Values estimated by a neural network for known or invented materials (not simulated directly)

Formula; Space group; Functional; Free-carrier plasma frequency [eV]
InY2CaN; No. 123; ML-r²SCAN; 0.93
AlNb2Sb3; No. 115; ML-r²SCAN; 1.62
Fe2La2C3; No. 12; ML-r²SCAN; 1.83
Ag7CeI2Br8Cl12; No. 166; ML-r²SCAN+rVV10; 1.08
Y32V2Pt5Rh37; R-3m; ML-r²SCAN; 2.95
Ba3LaAu; P321; ML-r²SCAN; 1.32
Pt15Ru2V2Nb2; No. 3; ML-r²SCAN; 2.79
AgAuLa; No. 62; ML-r²SCAN; 3.41
PdTaHf4; No. 123; ML-r²SCAN; 4.28
Cu3Y9Te4As8; No. 71; ML-r²SCAN+rVV10; 1.93
Bi4AgAl3Sr2; No. 115; ML-r²SCAN+rVV10; 4.58
Sr3ScCu4; P4/mmm; ML-r²SCAN; 4.36